Estimates, from a fitted model

Table. ML-estimated enthalpy of formation ΔH_f [eV/atom].
Fe2Mo3S12 = -0.54
EuBi3 = -0.58
KCdBr3 = -1.5
KRb2LaCl6 = -2.4
NdNbFe = -0.01
LiGaBr4 = -1.3
Au2C = 0.63
FeSnSe3 = -0.42
PbLa2O4 = -2.9
Ti4Sn = -0.30
K12La2Cd3Br24 = -1.9
V2Ga = -0.21
Fe2AlSi = -0.37
NaSc2F7 = -4.0
ScC3 = -0.11
Pt2Pb3 = -0.26
MgCuTe2 = -0.53
LaSn1.33Zn1.67 = -0.59
Ba3AlTe4Cl = -1.8
PdBr4 = -0.26
CeSiO = -2.4
Rb3GdCl6 = -2.4
Eu0.97Ba0.03O = -3.1
TmMg2 = -0.10